Surrogate-model predictions

cubic Fe (110) on a tetragonal Sn (110) substrate
functional: surrogate r2SCAN+rVV10
interfacial work of separation: 2.63 J/m^2

cubic CoGa (110) on a B2 YAg (111) substrate
functional: surrogate r2SCAN+rVV10
interfacial work of separation: 2.52 J/m^2